Surrogate-model predictions for known or invented materials.

ML-DFT-r2SCAN gives amorphous silicon yttrium lanthanum oxynitride (Si0.58Y0.31La0.11O1.029N0.507) (remark: a learned potential made the glass) an estimated gap with tail states of 3.44 eV. ML-DFT-HSE06 gives amorphous magnesium lanthanum silicon oxynitride (Mg0.39La0.33Si0.28O0.723N0.482) (remark: a learned potential made the glass) an estimated gap with tail states of 3.49 eV. ML-r2SCAN+D3 predicts that amorphous As0.42Te0.38Se0.09Ga0.08Si0.03 (remark: a learned potential made the glass) has an estimated gap without tail states of 1.16 eV. ML-DFT-r2SCAN gives amorphous As38Ti34Al28 oxide (remark: a learned potential made the glass) an estimated gap with tail states of 3.00 eV. ML-DFT-HSE06 gives amorphous Te0.76Se0.24 (remark: a learned potential made the glass) an estimated gap without tail states of 1.19 eV. ML-DFT-HSE06 gives amorphous silicon scandium oxynitride (Si0.78Sc0.22O1.194N0.464) (remark: a learned potential made the glass) an estimated gap with tail states of 4.38 eV. ML-DFT-HSE06 gives amorphous Y0.36Si0.29Mg0.2La0.15O1.55 (remark: a learned potential made the glass) an estimated gap with tail states of 5.41 eV. ML-DFT-r2SCAN gives amorphous Si0.5Mg0.32La0.18O1.59 (remark: a learned potential made the glass) an estimated gap with tail states of 4.40 eV. ML-DFT-HSE06 predicts that amorphous Te0.69Ge0.17S0.14 (remark: a learned potential made the glass) has an estimated gap without tail states of 1.40 eV. ML-DFT-HSE06 predicts that amorphous Al0.75Si0.2La0.05O1.6 (remark: a learned potential made the glass) has an estimated gap with tail states of 5.44 eV. ML-r2SCAN+D3 predicts that amorphous Ge0.6As0.26Al0.14 (remark: a learned potential made the glass) has an estimated gap without tail states of 1.54 eV. ML-DFT-HSE06 predicts that amorphous silicon titanium scandium oxynitride (Si0.92Ti0.05Sc0.03O1.493N0.328) (remark: a learned potential made the glass) has an estimated gap with tail states of 3.72 eV. ML-DFT-r2SCAN predicts that amorphous silicon titanium oxynitride (Si0.79Ti0.21O1.063N0.624) (remark: a learned potential made the glass) has an estimated gap with tail states of 1.93 eV. ML-DFT-r2SCAN gives amorphous Mg40Si35Sr25 oxide (remark: a learned potential made the glass) an estimated gap with tail states of 4.12 eV. ML-DFT-HSE06 predicts that amorphous As0.34Te0.25Ge0.23Se0.11Si0.07 (remark: a learned potential made the glass) has an estimated gap without tail states of 1.53 eV. ML-DFT-HSE06 predicts that amorphous Si52Mg48 oxynitride with 16% N (remark: a learned potential made the glass) has an estimated gap with tail states of 4.44 eV. ML-DFT-HSE06 predicts that amorphous As0.62S0.3Sb0.08 (remark: a learned potential made the glass) has an estimated gap without tail states of 1.87 eV. ML-DFT-HSE06 predicts that amorphous Se0.64Ge0.28As0.08 (remark: a learned potential made the glass) has an estimated gap without tail states of 2.22 eV. ML-DFT-r2SCAN gives amorphous silicon scandium tantalum titanium oxynitride (Si0.76Sc0.16Ta0.05Ti0.03O1.034N0.607) (remark: a learned potential made the glass) an estimated gap with tail states of 2.58 eV. ML-DFT-HSE06 gives amorphous silicon aluminum titanium oxynitride (Si0.48Al0.35Ti0.17O1.614N0.14) (remark: a learned potential made the glass) an estimated gap with tail states of 3.74 eV. ML-DFT-HSE06 gives amorphous lanthanum silicon magnesium titanium oxynitride (La0.44Si0.37Mg0.14Ti0.05O0.82N0.547) (remark: a learned potential made the glass) an estimated gap with tail states of 3.67 eV. ML-r2SCAN+D3 predicts that amorphous Se0.44Ge0.32Si0.14Te0.1 (remark: a learned potential made the glass) has an estimated gap without tail states of 1.53 eV. ML-DFT-HSE06 gives amorphous Si61Sc24Mg15 oxide (remark: a learned potential made the glass) an estimated gap with tail states of 5.60 eV. ML-DFT-r2SCAN gives amorphous La0.43Y0.31Te0.26O1.63 (remark: a learned potential made the glass) an estimated gap with tail states of 3.18 eV.